# Surrogate-model predictions for real and hypothetical materials (not calculations)

Task: estimate the ML-r2SCAN with HSE06's shift result for glassy B2O3–Bi2O3–HfO2 (35.2 mol% B2O3, 24.8 mol% Bi2O3, 40 mol% HfO2) (remark: a learned potential made the glass; this method failed a lab check).
Answer: estimated optical band gap Eg from the Tauc plot 4.16 eV